Surrogate-model predictions

Crystal	Theory	Work of separation [J m⁻²]
Cu15Si4(100)/RhSi(100)	ML-estimated r2SCAN+rVV10	2.85
CaCO3(0001)/Ba3V2O8(0001)	ML-estimated r2SCAN+rVV10	0.59